Machine-learning estimates, not calculations

When Fm-3m Pd(111) on Fd-3m YNi2(100) is calculated with ML-predicted r²SCAN+rVV10, the work of separation is 3.93 J/m². We ran ML-predicted r²SCAN+rVV10 on hexagonal PtSn (10-10)/body-centered cubic Ta (100) and found that its work of separation is 3.47 J/m². We ran ML-predicted r²SCAN+rVV10 on cubic ZrC (100)/tetragonal NiF2 (100) (remark: this method failed a lab check: work of separation) and found that its work of separation is 0.94 J/m². We ran ML-predicted r²SCAN+rVV10 on cubic CsPbF3 (110)/cubic BaSe (100) and found that its work of separation is 0.43 J/m². When Pm-3m YZn(100) on Pm-3n Mo3Si(110) is calculated with ML-predicted r²SCAN+rVV10, the work of separation is 3.93 J/m². We ran ML-predicted r²SCAN+rVV10 on I4/m Ti5Se4(110) on Pm-3m MgPd(100) and found that its work of separation is 1.66 J/m². We ran ML-predicted r²SCAN+rVV10 on cubic YMg (100)/orthorhombic CaAg (001) and found that its work of separation is 1.68 J/m². When hexagonal TaSi2 (10-11)/rhombohedral KDyS2 (0001) is calculated with ML-predicted r²SCAN+rVV10 (remark: this method failed a lab check: work of separation), the work of separation is 0.38 J/m². We ran ML-predicted r²SCAN+rVV10 on orthorhombic PdGe (101)/hexagonal AlB2 (0001) and found that its work of separation is 2.56 J/m². We ran ML-predicted r²SCAN+rVV10 on cubic CdSe (110)/monoclinic Cu2GeS3 (010) and found that its work of separation is 0.39 J/m². When monoclinic AsS2 (100)/C54 RuAl2 (101) is calculated with ML-predicted r²SCAN+rVV10, the work of separation is 1.6 J/m². We ran ML-predicted r²SCAN+rVV10 on the interface between TiAl (101) and LaScO3 (100) (remark: this method failed a lab check: a work of adhesion's change between two substrates) and found that its work of separation is 1.78 J/m². We ran ML-predicted r²SCAN+rVV10 on tetragonal PrOCl (001)/tetragonal Cu2ZnSiTe4 (001) and found that its work of separation is 0.4 J/m². We ran ML-predicted r²SCAN+rVV10 on hexagonal Pm (0001)/tetragonal Cr5B3 (112) and found that its work of separation is 3.75 J/m². We ran ML-predicted r²SCAN+rVV10 on orthorhombic SiSe2 (100)/tetragonal LuPO4 (110) and found that its work of separation is 0.21 J/m². We ran ML-predicted r²SCAN+rVV10 on Ni(111) on LiTaO3(10−10) (lithium niobate structure) (remark: this method failed a lab check: a work of adhesion's change between two substrates) and found that its work of separation is 1.46 J/m². We ran ML-predicted r²SCAN+rVV10 on Hf(0001) on TiO2(110) (brookite structure) (remark: this method failed a lab check: a work of adhesion's change between two substrates) and found that its work of separation is 2.91 J/m². We ran ML-predicted r²SCAN+rVV10 on body-centered cubic Nb (110)/W5Si3-type V5Si3 (110) and found that its work of separation is 4.61 J/m². We ran ML-predicted r²SCAN+rVV10 on trigonal CaMg2Bi2 (0001)/orthorhombic ZnSb (010) and found that its work of separation is 0.67 J/m². We ran ML-predicted r²SCAN+rVV10 on cubic V3Si (110)/cubic TbHg (100) and found that its work of separation is 3.44 J/m². When hexagonal LaGa2 (10-11)/SiO2 (100) (P41212) is calculated with ML-predicted r²SCAN+rVV10 (remark: this method failed a lab check: work of separation), the work of separation is 2.32 J/m². We ran ML-predicted r²SCAN+rVV10 on Fd-3m ScNi2(110) on Pm-3m ThRh3(110) and found that its work of separation is 4.47 J/m². When orthorhombic NiGe (001)/body-centered cubic Nb (110) is calculated with ML-predicted r²SCAN+rVV10, the work of separation is 3.6 J/m². We ran ML-predicted r²SCAN+rVV10 on Co2Si-type Ni2Ge (101)/tetragonal NbAs (001) and found that its work of separation is 4.02 J/m².